Estimates from a network trained on simulations for known or invented materials:

crystal & space group & functional & ⟨ε$_{2}$^inter⟩ (800–2500 nm) \\
\hline
monoclinic Zn$_{2}$Pd$_{2}$Ag$_{3}$ & C2/m, no. 12 & ML-DFT (r2SCAN) & 21.3 \\
orthorhombic Hf$_{4}$IrPt$_{3}$ & Pmm2, no. 25 & ML-DFT (r2SCAN) & 37.7 \\
Sr2F3SnGe4 & P-4m2 & ML-DFT (r2SCAN) & 12.4 \\
Cr3Nb2Pt2 & P-1 & ML-DFT (r2SCAN) & 54.5 \\
orthorhombic NiAgSbS$_{4}$ & Imma, no. 74 & ML-DFT (r2SCAN) & 7.8 \\
monoclinic Rh$_{6}$PdPt & C2/m, no. 12 & ML-DFT (r2SCAN) & 86.8 \\
tetragonal Zr$_{28}$Sc$_{21}$Al$_{4}$W$_{8}$Se$_{3}$ & P4/nmm, no. 129 & ML-DFT (r2SCAN) & 43.9 \\
cubic HfAu$_{3}$Al & Pm-3m, no. 221 & ML-DFT (r2SCAN) & 43.4 \\